{"compound": "a-W41Fe17Mo14B28 (at.%)", "method": "ML-r²SCAN", "remark": "a learned potential made the glass", "mass density [g/cm^3]": 13.61}
{"compound": "non-crystalline Si0.39P0.38B0.23O1.56N0.34", "method": "ML-r²SCAN+rVV10", "remark": "a learned potential made the glass", "mass density [g/cm^3]": 2.38}
{"compound": "amorphous Zr45Hf34Al21 oxide", "method": "ML-r²SCAN+rVV10", "remark": "a learned potential made the glass", "mass density [g/cm^3]": 6.56}
{"compound": "amorphous Cr69Nb19Y12 oxide", "method": "ML-r²SCAN+rVV10", "remark": "a learned potential made the glass", "mass density [g/cm^3]": 4.24}
{"compound": "non-crystalline Al2O3–ZrO2–Nb2O5 (31.3 mol% Al2O3, 50.7 mol% ZrO2, 17.9 mol% Nb2O5)", "method": "ML-r²SCAN+rVV10", "remark": "a learned potential made the glass", "mass density [g/cm^3]": 4.51}
{"compound": "non-crystalline In2O3–SnO2–SiO2 (25.8 mol% In2O3, 47.8 mol% SnO2, 26.4 mol% SiO2)", "method": "ML-r²SCAN+rVV10", "remark": "a learned potential made the glass", "mass density [g/cm^3]": 5.83}
{"compound": "amorphous Zn67Ag17In10Sn6 oxide", "method": "ML-r²SCAN+rVV10", "remark": "a learned potential made the glass", "mass density [g/cm^3]": 6.22}
{"compound": "amorphous La69Co31 oxide", "method": "ML-r²SCAN+rVV10", "remark": "a learned potential made the glass", "mass density [g/cm^3]": 6.13}